Estimated by a model fitted to DFT

estimated HSE06 gives Fe on Hf's site next to a vacancy of O in monoclinic HfO2 (remark: shallow levels aren't counted) a ε(+1/0) above the valence band maximum of 2.51 eV.